# Machine-learning estimates for possibly hypothetical materials (not first-principles results)

Within ML-HSE06 + SOC, In0.0625Ga0.9375As0.5625Sb0.4375/In0.125Al0.5625Ga0.3125As0.375Sb0.625 on InP(110) (remark: this method failed a lab check) is found to have a VBM of In0.0625Ga0.9375As0.5625Sb0.4375 relative to In0.125Al0.5625Ga0.3125As0.375Sb0.625 of 0.02 eV.
Within ML-HSE06 + SOC, a GaSb/InGaSb (In fraction 0.375) heterostructure, strained to InAs (001) (remark: this method failed a lab check) is found to have a VBM of GaSb relative to In0.375Ga0.625Sb of -0.14 eV.
a GaAsSb (Sb fraction 0.5)/AlSb heterostructure, strained to GaSb (110) was studied in ML-HSE06 + SOC (remark: this method failed a lab check), where its VBM of GaAs0.5Sb0.5 relative to AlSb equals 0.25 eV.
a Zn0.8125Mg0.1875S0.3125Se0.6875/Ge heterostructure, strained to Si0.75Ge0.25 (001) was studied in ML-HSE06 + SOC (remark: this method failed a lab check), where its VBM of Zn0.8125Mg0.1875S0.3125Se0.6875 relative to Ge equals -1.83 eV.
a Zn0.75Cd0.25S0.625Te0.375/InGaP (In fraction 0.3125) heterostructure, strained to In0.5Al0.5As (001) was studied in ML-HSE06 + SOC (remark: this method failed a lab check), where its VBM of Zn0.75Cd0.25S0.625Te0.375 relative to In0.3125Ga0.6875P equals -0.23 eV.
a ZnCdSe (Zn fraction 0.625)/InAlSb (In fraction 0.1875) heterostructure, strained to GaSb (110) was studied in ML-HSE06 + SOC (remark: this method failed a lab check), where its VBM of Zn0.625Cd0.375Se relative to In0.1875Al0.8125Sb equals -1.22 eV.
Si0.28125Ge0.71875/Si0.25Ge0.75 on Si(110) was studied in ML-HSE06 + SOC (remark: this method failed a lab check), where its VBM of Si0.28125Ge0.71875 relative to Si0.25Ge0.75 equals -0.03 eV.
an AlPSb (Sb fraction 0.75)/Al0.5Ga0.5As0.375Sb0.625 heterostructure, strained to In0.3125Ga0.6875Sb (001) was studied in ML-HSE06 + SOC (remark: this method failed a lab check), where its VBM of AlP0.25Sb0.75 relative to Al0.5Ga0.5As0.375Sb0.625 equals -0.22 eV.
Within ML-HSE06 + SOC, an AlGaSb (Al fraction 0.9375)/In0.25Al0.3125Ga0.4375Sb heterostructure, strained to In0.875Al0.125Sb (001) (remark: this method failed a lab check) is found to have a VBM of Al0.9375Ga0.0625Sb relative to In0.25Al0.3125Ga0.4375Sb of -0.23 eV.
a ZnCdSe (Zn fraction 0.1875)/InGaP (In fraction 0.75) heterostructure, strained to AlAs0.8125P0.1875 (001) was studied in ML-HSE06 + SOC (remark: this method failed a lab check), where its VBM of Zn0.1875Cd0.8125Se relative to In0.75Ga0.25P equals -0.23 eV.
a ZnMgS (Zn fraction 0.1875)/Zn0.375Mg0.625S0.1875Se0.8125 heterostructure, strained to ZnSe (001) was studied in ML-HSE06 + SOC (remark: this method failed a lab check), where its VBM of Zn0.1875Mg0.8125S relative to Zn0.375Mg0.625S0.1875Se0.8125 equals -0.87 eV.
an InAsP (P fraction 0.1875)/InAlP (In fraction 0.5625) heterostructure, strained to GaAs0.375P0.625 (001) was studied in ML-HSE06 + SOC (remark: this method failed a lab check), where its VBM of InAs0.8125P0.1875 relative to In0.5625Al0.4375P equals 0.96 eV.
Within ML-HSE06 + SOC, Hg0.1875Zn0.8125Se/AlAs0.9375P0.0625 on GaAs(001) (remark: this method failed a lab check) is found to have a VBM of Hg0.1875Zn0.8125Se relative to AlAs0.9375P0.0625 of -0.15 eV.
Within ML-HSE06 + SOC, a SiGe (Ge fraction 0.6875)/SiGe (Ge fraction 0.625) heterostructure, strained to Si0.75Ge0.25 (001) (remark: this method failed a lab check) is found to have a VBM of Si0.3125Ge0.6875 relative to Si0.375Ge0.625 of 0.07 eV.
Within ML-HSE06 + SOC, an AlAsSb (Sb fraction 0.4375)/InP heterostructure, strained to GaAs (001) (remark: this method failed a lab check) is found to have a VBM of AlAs0.5625Sb0.4375 relative to InP of 0.49 eV.
an InGaAs (In fraction 0.0625)/In0.5Al0.25Ga0.25As heterostructure, strained to InP (001) was studied in ML-HSE06 + SOC (remark: this method failed a lab check), where its VBM of In0.0625Ga0.9375As relative to In0.5Al0.25Ga0.25As equals 0.29 eV.
a CdS/InGaP (In fraction 0.4375) heterostructure, strained to InP (001) was studied in ML-HSE06 + SOC (remark: this method failed a lab check), where its VBM of CdS relative to In0.4375Ga0.5625P equals -1.07 eV.
Within ML-HSE06 + SOC, In0.625Ga0.375As0.0625P0.9375/AlP0.5Sb0.5 on ZnSe(001) (remark: this method failed a lab check) is found to have a VBM of In0.625Ga0.375As0.0625P0.9375 relative to AlP0.5Sb0.5 of -0.47 eV.
an In0.125Ga0.875As0.125Sb0.875/Hg0.125Zn0.125Cd0.3125Mg0.4375Se heterostructure, strained to Zn0.375Cd0.625Se (001) was studied in ML-HSE06 + SOC (remark: this method failed a lab check), where its VBM of In0.125Ga0.875As0.125Sb0.875 relative to Hg0.125Zn0.125Cd0.3125Mg0.4375Se equals 1.80 eV.
Within ML-HSE06 + SOC, GaAs/In0.6875Ga0.3125As0.125P0.875 on Si0.4375Ge0.5625(001) (remark: this method failed a lab check) is found to have a VBM of GaAs relative to In0.6875Ga0.3125As0.125P0.875 of 0.29 eV.
Within ML-HSE06 + SOC, a ZnCdSe (Zn fraction 0.25)/In0.5625Al0.1875Ga0.25As heterostructure, strained to AlP0.3125Sb0.6875 (001) (remark: this method failed a lab check) is found to have a VBM of Zn0.25Cd0.75Se relative to In0.5625Al0.1875Ga0.25As of -0.73 eV.
an AlAs0.1875P0.1875Sb0.625/InGaAs (In fraction 0.5) heterostructure, strained to InAs (001) was studied in ML-HSE06 + SOC (remark: this method failed a lab check), where its VBM of AlAs0.1875P0.1875Sb0.625 relative to In0.5Ga0.5As equals -0.10 eV.
an InGaSb (In fraction 0.4375)/InAlSb (In fraction 0.375) heterostructure, strained to GaSb (001) was studied in ML-HSE06 + SOC (remark: this method failed a lab check), where its VBM of In0.4375Ga0.5625Sb relative to In0.375Al0.625Sb equals 0.29 eV.
Within ML-HSE06 + SOC, an InGaAs (In fraction 0.625)/AlAsSb (Sb fraction 0.0625) heterostructure, strained to GaAs0.625Sb0.375 (001) (remark: this method failed a lab check) is found to have a VBM of In0.625Ga0.375As relative to AlAs0.9375Sb0.0625 of 0.42 eV.
In0.3125Al0.6875As0.1875Sb0.8125/In0.0625Al0.9375As0.125Sb0.875 on GaSb(001) was studied in ML-HSE06 + SOC (remark: this method failed a lab check), where its VBM of In0.3125Al0.6875As0.1875Sb0.8125 relative to In0.0625Al0.9375As0.125Sb0.875 equals 0.13 eV.
Within ML-HSE06 + SOC, an InAlAs (In fraction 0.5)/GaAsSb (Sb fraction 0.375) heterostructure, strained to InP (110) (remark: this method failed a lab check) is found to have a VBM of In0.5Al0.5As relative to GaAs0.625Sb0.375 of -0.65 eV.
Within ML-HSE06 + SOC, a GaPSb (Sb fraction 0.0625)/InAlP (In fraction 0.1875) heterostructure, strained to GaP (001) (remark: this method failed a lab check) is found to have a VBM of GaP0.9375Sb0.0625 relative to In0.1875Al0.8125P of 0.64 eV.
Within ML-HSE06 + SOC, a SiGe (Ge fraction 0.4375)/SiSn (Sn fraction 0.03125) heterostructure, strained to Si0.3125Ge0.6875 (001) (remark: this method failed a lab check) is found to have a VBM of Si0.5625Ge0.4375 relative to Si0.96875Sn0.03125 of 0.17 eV.
In0.5Al0.25Ga0.25As/AlSb on GaAs0.375Sb0.625(110) was studied in ML-HSE06 + SOC (remark: this method failed a lab check), where its VBM of In0.5Al0.25Ga0.25As relative to AlSb equals -0.58 eV.
an InGaAs (In fraction 0.9375)/In0.375Al0.625As0.6875Sb0.3125 heterostructure, strained to In0.625Al0.375As (001) was studied in ML-HSE06 + SOC (remark: this method failed a lab check), where its VBM of In0.9375Ga0.0625As relative to In0.375Al0.625As0.6875Sb0.3125 equals 0.02 eV.
Within ML-HSE06 + SOC, an InGaN (In fraction 0.1875)/In0.25Al0.5Ga0.25N heterostructure, strained to Al0.0625Ga0.9375N (0001) (remark: this method failed a lab check) is found to have a VBM of In0.1875Ga0.8125N relative to In0.25Al0.5Ga0.25N of 0.27 eV.
an In0.25Ga0.75As0.25Sb0.75/InAlAs (In fraction 0.9375) heterostructure, strained to ZnTe (110) was studied in ML-HSE06 + SOC (remark: this method failed a lab check), where its VBM of In0.25Ga0.75As0.25Sb0.75 relative to In0.9375Al0.0625As equals 0.57 eV.